Predictions of a model fitted to DFT for possibly hypothetical materials:

BaAg10Ta2 in Fmmm, no. 69 by ML-r²SCAN -> unscreened plasma energy of the conduction electrons 3.29 eV
Pd4Cu3Au in Pmma, no. 51 by ML-r²SCAN -> unscreened plasma energy of the conduction electrons 5.03 eV
Sc5Ge3Te4Se7 in P4/nmm by ML-r2SCAN+rVV10 -> unscreened plasma energy of the conduction electrons 2.74 eV
BaSr4Al9 in R-3m by ML-r²SCAN -> unscreened plasma energy of the conduction electrons 3.05 eV
Ca3Zr3V12Si8Ir2Ru6 in P4mm, no. 99 by ML-r²SCAN -> unscreened plasma energy of the conduction electrons 2.45 eV
Mg3AlZnSnHg in P-6, no. 174 by ML-r²SCAN -> unscreened plasma energy of the conduction electrons 5.77 eV
Nb4AuBi2Ge in P-6m2, no. 187 by ML-r²SCAN -> unscreened plasma energy of the conduction electrons 2.52 eV
Mg3Rh4Al in P4/mmm by ML-r²SCAN -> unscreened plasma energy of the conduction electrons 6.41 eV
ScMgAuSn in Pmmm, no. 47 by ML-r²SCAN -> unscreened plasma energy of the conduction electrons 5.40 eV
SrPdGe2 in Cmcm by ML-r²SCAN -> unscreened plasma energy of the conduction electrons 4.89 eV
Mg2IrBa5 in Cmcm, no. 63 by ML-r²SCAN -> unscreened plasma energy of the conduction electrons 1.66 eV
Y4RuCu3 in P4/mmm, no. 123 by ML-r²SCAN -> unscreened plasma energy of the conduction electrons 4.66 eV
Sc14Cu5Sn2Pd6 in P-1, no. 2 by ML-r²SCAN -> unscreened plasma energy of the conduction electrons 2.34 eV
Sr3Pd12In in P4/mmm, no. 123 by ML-r²SCAN -> unscreened plasma energy of the conduction electrons 3.23 eV
Ba4CoGa12 in Im-3m, no. 229 by ML-r²SCAN -> unscreened plasma energy of the conduction electrons 3.58 eV
La2CaPd3Sb4 in P-4m2, no. 115 by ML-r2SCAN+rVV10 -> unscreened plasma energy of the conduction electrons 2.74 eV
LaPdCuGa5 in Imm2, no. 44 by ML-r²SCAN -> unscreened plasma energy of the conduction electrons 4.75 eV
NbWGa6 in P4/mmm, no. 123 by ML-r²SCAN -> unscreened plasma energy of the conduction electrons 2.99 eV
Ca2Ag in I4/mcm, no. 140 by ML-r²SCAN -> unscreened plasma energy of the conduction electrons 4.32 eV
MgHf2N3 in Immm, no. 71 by ML-r²SCAN -> unscreened plasma energy of the conduction electrons 5.31 eV
BaCa5Mn6 in Cmmm, no. 65 by ML-r²SCAN -> unscreened plasma energy of the conduction electrons 1.70 eV
VNbSi in Pnma, no. 62 by ML-r²SCAN -> unscreened plasma energy of the conduction electrons 2.94 eV
NiRh6Ga5 in I-4 by ML-r²SCAN -> unscreened plasma energy of the conduction electrons 3.29 eV
MgInIr2 in Pmmm, no. 47 by ML-r²SCAN -> unscreened plasma energy of the conduction electrons 6.38 eV